# A fitted model's guesses for known or invented materials (not simulated directly)

When CaSiAs2 (C2/c) is calculated with ML-HSE06, the estimated bandgap is 1.4 eV.
We ran ML-HSE06 on KMnUTe3 (Cmcm) and found that its estimated bandgap is 1.0 eV.
When Li3Zr3Sc3Ni (C2/m) is calculated with ML-HSE06, the estimated bandgap is 0.0 eV.
We ran ML-GW (G0W0 from HSE06) on AgHg2AlO4 (I-42m) and found that its estimated bandgap is 1.1 eV.
We ran ML-PBE0 on cadmium chloride (CdCl2) (Fm-3m) and found that its estimated bandgap is 5.2 eV.
We ran ML-HSE06 on Ca4MnNbRhO10 (P1) and found that its estimated bandgap is 1.8 eV.
When MgZn3S4 (R3c) is calculated with ML-HSE06, the estimated bandgap is 3.5 eV.
When Mn3O4Te3 (Im-3m) is calculated with ML-HSEsol, the estimated bandgap is 0.0 eV.